Surrogate-model predictions for materials that may not exist:

Calculations on AgCoMg4Sc2 (Amm2, orthorhombic) with ML-DFT-r2SCAN yield an interband ε2 at 5 eV of 4.56. With ML-DFT-r2SCAN, we obtain for Ba3CaSn12 (P4/mmm, tetragonal) an interband ε2 at 5 eV of 4.88. Calculations on BGe4HfIn3Zr (P-3m1, trigonal) with ML-DFT-r2SCAN yield an interband ε2 at 5 eV of 8.6. Calculations on Ag3Ba15Ca2Rh3 (Cmmm, orthorhombic) with ML-DFT-r2SCAN yield an interband ε2 at 5 eV of 2.17.